A fitted model's guesses for known or invented materials.

ML-r2SCAN with HSE06 band edges gives the WN/GaP(110) metal-semiconductor junction (remark: this method failed a lab check) an electron injection barrier of 1.02 eV.
ML-r²SCAN predicts that V2AlSb3 in P-4m2 has a plasma frequency of 1.33 eV.
ML-r2SCAN+rVV10 with HSE06 band edges gives I4/mmm MoSi2(001) on Pnma SrY2O4(001) (remark: this method failed a lab check) an electron injection barrier of 1.56 eV.
ML-r2SCAN with HSE06 band edges gives the ScIr/Ge(111) metal-semiconductor junction (remark: this method failed a lab check) an electron injection barrier of 0.36 eV.
ML-r2SCAN+rVV10 gives the (01-18) facet of Ba2SeO in R-3m (from the bulk band edges) an E_vac − E_VBM of 3.84 eV.
ML-HSE06 + SOC gives GaAs0.4375P0.5625/Al0.75Ga0.25As on GaAs(001) (remark: this method failed a lab check) a conduction-band edge of Al0.75Ga0.25As above that of GaAs0.4375P0.5625 of -0.03 eV.
ML-r²SCAN gives Tl2MoO6 in P321 an average linear thermal expansivity at T = 300 K of 8.8 ppm/K.
ML-HSE gives CaBiReO6 in Pmm2 a predicted band gap of 2.80 eV.
an ML model of a dielectric-dependent hybrid + SOC predicts that the junction between SrZr0.5Sn0.5O3 and SrHfO3, (001) orientation, at the in-plane lattice constant of SrZr0.5Sn0.5O3 (remark: this method failed a lab check) has a conduction-band edge of SrHfO3 above that of SrZr0.5Sn0.5O3 of -0.18 eV.
ML-r²SCAN gives Mo in Ru at 750 K a grain boundary segregation free energy of -0.15 eV.
ML-r2SCAN+U gives the (1 0 2) facet of CoWO3(SeO4) in P21 an E_vac − E_VBM of 7.58 eV.
ML-r2SCAN+rVV10 with HSE06 band edges predicts that Cu(111) on TiO2(101) (anatase structure) has an electron injection barrier of 0.15 eV.
ML-r²SCAN predicts that YCu2InO4 in P-3m1 has a modulus of rigidity (G) of 35.7 GPa.
ML-r²SCAN gives a neutral Si vacancy (Vac_Si) in Hf4V3Si10Ni6Ru2 in I4/mmm (Si-rich) a defect formation energy of 2.28 eV.
ML-r2SCAN+rVV10 predicts that RbPaH2Cl8 in P-1 has a predicted band gap of 2.89 eV.
ML-RPBE gives the (1 1 1) facet of Co2BeZn in P4/mmm a C adsorption energy (RPBE) of 1.59 eV.
ML-r2SCAN+U gives Rb2RuBr4F2 in C2/m a predicted band gap of 0.91 eV.
ML-r2SCAN, from the Fermi surface predicts that Co2GaAl in Fm-3m has a mean plasma frequency of 4.46 eV.
ML-r²SCAN predicts that a neutral Li vacancy (V_Li) in Li2CaSiS4 in I-42m (Li-rich) has a defect formation energy of 3.52 eV.
ML-r2SCAN+rVV10 with HSE06 band edges predicts that P-4m2 Ga2AsP(100) [zincblende (110)] on I4/mmm Ba2SnO4(001) has a valence-band edge of Ga2AsP above that of Ba2SnO4 of 2.20 eV.
ML-r²SCAN gives melt-quenched amorphous Nb5B34C61 (at.%) (remark: a learned potential made the glass; the modulus is about 15% above a fully relaxed glass's) a Young's modulus of 213 GPa.
ML-r²SCAN gives the (1 0 0) facet of La5NiGa2 in Pbam a r2SCAN-calculated fluorine adsorption energy ΔE_F of -3.18 eV.
ML-r²SCAN predicts that Mn5Ge3 in C2/c has a plasma frequency of 2.63 eV.
ML-r²SCAN predicts that melt-quenched amorphous (SiO2)0.707(GeO2)0.207(Al2O3)0.087 (remark: a learned potential made the glass) has an ε(0) of 4.51.